Surrogate-model predictions

{"compound": "BeO", "space_group": "P63mc", "system": "Mo migration by the vacancy mechanism, wurtzite, on Be's site, paired with a vacancy of Be, charge -2", "method": "ML-estimated DFT-HSE06", "migration barrier [eV]": 2.55}
{"compound": "ZnTe (zinc telluride)", "space_group": "F-43m", "system": "vacancy-mediated Ge diffusion on the Zn sublattice, zinc-blende, 2- charge state", "method": "ML-predicted DFT-r2SCAN", "migration barrier [eV]": 1.53}
{"compound": "TiO2 (titanium dioxide)", "space_group": "I41/amd", "system": "interstitial P (P_i) diffusion, anatase, 3+ charge state", "method": "ML-predicted DFT-r2SCAN", "migration barrier [eV]": 1.65}
{"compound": "SiC (silicon carbide)", "space_group": "P63mc", "system": "vacancy-mediated Lu diffusion on the Si sublattice, 4H, 3+ charge state", "method": "surrogate DFT-r2SCAN", "migration barrier [eV]": 5.06}
{"compound": "CoSi2 (cobalt disilicide)", "space_group": "Fm-3m", "system": "vacancy-mediated O diffusion on the Si sublattice, fluorite-type", "method": "ML-predicted DFT-r2SCAN", "migration barrier [eV]": 1.92}
{"compound": "La2O3 (lanthana)", "space_group": "P-3m1", "system": "vacancy-mediated Nb diffusion on the La sublattice, hexagonal, 3- charge state", "method": "ML-predicted DFT-r2SCAN", "migration barrier [eV]": 1.9}
{"compound": "Ir (iridium)", "space_group": "Fm-3m", "system": "vacancy-mediated As diffusion on the Ir sublattice, fcc", "method": "ML-predicted DFT-r2SCAN", "migration barrier [eV]": 1.99}
{"compound": "NiSi2 (nickel disilicide)", "space_group": "Fm-3m", "system": "vacancy-mediated C diffusion on the Ni sublattice, fluorite-type", "method": "estimated DFT-r2SCAN", "migration barrier [eV]": 3.19}
{"compound": "WSe2 (tungsten diselenide)", "space_group": "P63/mmc", "system": "interstitial Cr (Cr_i) diffusion, bulk 2H, neutral charge state", "method": "estimated DFT-r2SCAN", "migration barrier [eV]": 1.2}
{"compound": "Ag (silver)", "space_group": "Fm-3m", "system": "vacancy-mediated Fe diffusion on the Ag sublattice, fcc", "method": "estimated DFT-r2SCAN", "migration barrier [eV]": 0.56}
{"compound": "GeO2", "space_group": "P42/mnm", "system": "W migration by the vacancy mechanism, rutile, on Ge's site, paired with a vacancy of Ge, charge -2", "method": "ML-predicted DFT-HSE06", "migration barrier [eV]": 3.55}
{"compound": "Y3Al5O12 (YAG)", "space_group": "Ia-3d", "system": "interstitial Ge (Ge_i) diffusion, garnet, 4+ charge state", "method": "ML-DFT-HSE06", "migration barrier [eV]": 1.39}
{"compound": "Ta (tantalum)", "space_group": "Im-3m", "system": "vacancy-mediated P diffusion on the Ta sublattice, bcc", "method": "ML-estimated DFT-r2SCAN", "migration barrier [eV]": 1.08}
{"compound": "In2O3 (indium(III) oxide)", "space_group": "Ia-3", "system": "vacancy-mediated Br diffusion on the O sublattice, bixbyite, 3+ charge state", "method": "ML-estimated DFT-HSE06", "migration barrier [eV]": 2.09}
{"compound": "Ge", "space_group": "Fd-3m", "system": "Se migration by the vacancy mechanism, diamond-cubic, on Ge's site, paired with a vacancy of Ge, charge -1", "method": "ML-DFT-r2SCAN", "migration barrier [eV]": 1.11}
{"compound": "AlAs (aluminum arsenide)", "space_group": "F-43m", "system": "vacancy-mediated C diffusion on the As sublattice, zinc-blende, neutral charge state", "method": "surrogate DFT-r2SCAN", "migration barrier [eV]": 2.61}
{"compound": "Si2N2O", "space_group": "Cmc21", "system": "Mo migration by the interstitial mechanism, orthorhombic, charge +1", "method": "surrogate DFT-r2SCAN", "migration barrier [eV]": 0.75}
{"compound": "Y2O3", "space_group": "Ia-3", "system": "Li migration by the vacancy mechanism, bixbyite, on Y's site, paired with a vacancy of Y, charge -5", "method": "ML-predicted DFT-r2SCAN", "migration barrier [eV]": 1.99}
{"compound": "CdTe (cadmium telluride)", "space_group": "F-43m", "system": "interstitial C (C_i) diffusion, zinc-blende, 2- charge state", "method": "ML-DFT-HSE06", "migration barrier [eV]": 1.01}
{"compound": "Ga2O3 (gallium(III) oxide)", "space_group": "C2/m", "system": "interstitial Mo (Mo_i) diffusion, β-phase, 3+ charge state", "method": "ML-DFT-r2SCAN", "migration barrier [eV]": 1.38}
{"compound": "YOF (yttrium oxyfluoride)", "space_group": "R-3m", "system": "interstitial Ti (Ti_i) diffusion, rhombohedral, 3+ charge state", "method": "estimated DFT-r2SCAN", "migration barrier [eV]": 2.2}
{"compound": "GaN (gallium nitride)", "space_group": "P63mc", "system": "interstitial Mn (Mn_i) diffusion, wurtzite, 1+ charge state", "method": "ML-predicted DFT-r2SCAN", "migration barrier [eV]": 1.02}
{"compound": "LaAlO3 (LAO)", "space_group": "R-3c", "system": "interstitial Pd (Pd_i) diffusion, rhombohedral, neutral charge state", "method": "surrogate DFT-r2SCAN", "migration barrier [eV]": 1.16}
{"compound": "ZrO2", "space_group": "P21/c", "system": "S migration by the interstitial mechanism, monoclinic, charge 0", "method": "surrogate DFT-HSE06", "migration barrier [eV]": 1.85}